magnesium metagermanate (space group C2/c, no. 15), N_{O}; ML-r2SCAN with HSE06 band edges (remark: further charges may be stable); transition level above valence band (+1/0) 1.07 eV
Pb (111) on a BaF2 (111) substrate; ML-r2SCAN+rVV10 with HSE06 band edges; electron barrier 3.37 eV
CuBF2 (space group I-42d), temperature: 300; ML-r2SCAN meta-GGA; mean lattice thermal conductivity with one isotope of each element at 300 K by the Boltzmann equation in r2SCAN 1.22 W/(m K)
Th2ScSi2 (space group P4/mbm, no. 127), (210) slab; ML-r2SCAN meta-GGA; surface energy 1.53 J/m2